# Surrogate-model predictions for known or invented materials

compound; theory; valence offset (film less substrate) [eV]
Immm K2PtS2(011) on P42/nmc HfO2(001); ML-r2SCAN+rVV10 with HSE06 band edges; 4.1